{"compound": "CaCo₂", "space_group": "#129", "system": "neutral v_Co, Co-rich", "method": "ML-DFT-r2SCAN", "formation energy [eV]": 0.9}
{"compound": "CdBe₃S₄", "space_group": "#160", "system": "Cdᵢ, in the growth that favours it most", "method": "ML-r2SCAN+rVV10 with HSE06 band edges", "remark": "further charges may be stable", "formation energy with Fermi level in mid gap [eV]": 3.0}
{"compound": "Cu2HgGeS4", "space_group": "I-42m", "system": "La on Hg's site", "method": "ML-r2SCAN with HSE06 band edges", "remark": "further charges may be stable", "transition level above valence band (+1/0) [eV]": 1.1}
{"compound": "Rb4Hf5O12", "space_group": "C2/c", "method": "ML-r2SCAN+rVV10", "formation energy [eV/atom]": -3.2}
{"compound": "CsCo₂HgAs₃P₂", "space_group": "#166", "method": "ML-GW (G0W0 from r2SCAN)", "predicted band gap [eV]": 0.7}
{"compound": "In₃Mn₇B₂ (101̄4)", "space_group": "#166", "method": "ML-DFT-r2SCAN", "surface energy [J/m2]": 1.4}
{"compound": "Sn₀.₄₆Ge₀.₃₇Al₀.₁₃Ga₀.₀₄Ox glass", "method": "ML-DFT-r2SCAN", "remark": "a learned potential made the glass", "static dielectric constant": 11}
{"compound": "NiZrN₂", "space_group": "#141", "system": "Ni_Zr", "method": "ML-DFT-HSE06", "remark": "further charges may be stable", "transition level above valence band (0/-1) [eV]": 0.2}
{"compound": "BeSi(CO₃)₂", "space_group": "#176", "method": "ML-HSE06, on the structure from r2SCAN+U", "electronic permittivity": 2.3}
{"compound": "CoGa₃Si₂O₁₀", "space_group": "#18", "method": "ML-DFT-r2SCAN", "mean electron effective mass [m_e]": 20}
{"compound": "P212121 BaSiO3(001) on Fm-3m PbTe(100)", "method": "ML-r2SCAN+rVV10 with HSE06 band edges", "valence offset (film less substrate) [eV]": -2.9}
{"compound": "ScFeIrO₆", "space_group": "#81", "method": "ML-DFT-HSE06", "electronic permittivity": 9}
{"compound": "ZnMo₃ (0001)", "space_group": "#194", "method": "ML-DFT-r2SCAN", "work function [eV]": 4.6}
{"compound": "CaLaAuS₄", "space_group": "#12", "method": "ML-r2SCAN and r2SCAN+rVV10", "static dielectric constant": 16}
{"compound": "Se₀.₅₉As₀.₂₅Ge₀.₁₆ glass", "method": "ML-r2SCAN+D3", "remark": "a learned potential made the glass", "predicted gap without tail states [eV]": 1.7}
{"compound": "W₃MnB₃", "space_group": "#18", "method": "ML-DFT-r2SCAN", "phonon-limited resistivity at 300 K [μΩ cm]": 55}
{"compound": "SiTaON glass (30 at.% Si, 3.3 at.% Ta, 63.3 at.% O and 3.3 at.% N)", "method": "ML-DFT-r2SCAN", "remark": "a learned potential made the glass", "predicted gap with tail states [eV]": 3.5}
{"compound": "Te₀.₇₃Se₀.₁₂Ga₀.₁₁As₀.₀₄ glass", "method": "ML-r2SCAN+D3", "remark": "a learned potential made the glass", "formation energy [eV/atom]": 0.0}
{"compound": "CuPd₇S₈ (100)", "space_group": "#10", "method": "ML-DFT-r2SCAN", "work function [eV]": 5.5}
{"compound": "La₅W₂N₂Cl₁₃", "space_group": "#88", "method": "ML-DFT-r2SCAN", "shear modulus [GPa]": 17}
{"compound": "Sr₂Pd₃AgAs₄", "space_group": "#115", "method": "ML-DFT-r2SCAN", "bulk modulus [GPa]": 89}
{"compound": "K2NbCl7", "space_group": "C2/c", "method": "ML-DFT-HSE06", "predicted band gap [eV]": 3.2}
{"compound": "ZnHg3Ge2O8", "space_group": "I-4m2", "method": "ML-DFT-r2SCAN", "electronic permittivity": 4.7}
{"compound": "Ba2SrWN4", "space_group": "Fddd", "system": "Sr migration by the vacancy mechanism, charge: 2, path: the easiest", "method": "ML-r2SCAN on a learned potential's paths", "migration barrier [eV]": 2.2}
{"compound": "Sr₁₂SbV₇O₃₂", "space_group": "#1", "method": "ML-DFT-HSE06", "predicted band gap [eV]": 5.1}
{"compound": "Co₂₈Ge", "space_group": "#36", "method": "ML-DFT-r2SCAN", "predicted band gap [eV]": 0.0}
{"compound": "MnSi₂Sb", "space_group": "#166", "method": "ML-r2SCAN+rVV10", "predicted band gap [eV]": 0.0}
{"compound": "amorphous Sb7P6Se87", "method": "ML-DFT-r2SCAN", "remark": "a learned potential made the glass", "static dielectric constant": 11}
{"compound": "Ni₃Rh₃Ir₂", "space_group": "#12", "system": "neutral v_Rh, Rh-rich", "method": "ML-DFT-r2SCAN", "formation energy [eV]": 1.8}
{"compound": "BeZn2Cd2HgSe6", "space_group": "I4", "method": "ML-r2SCAN+rVV10", "mean lattice thermal conductivity with one isotope of each element at 300 K by the Boltzmann equation in r2SCAN [W/(m K)]": 1.5}
{"compound": "KLi₃PbO₄ (010)", "space_group": "#2", "method": "ML-DFT-r2SCAN", "surface energy [J/m2]": 0.6}
{"compound": "Ta₀.₄₅Ti₀.₃₈Ge₀.₁₇Ox glass", "method": "ML-DFT-r2SCAN", "remark": "a learned potential made the glass", "static dielectric constant": 18}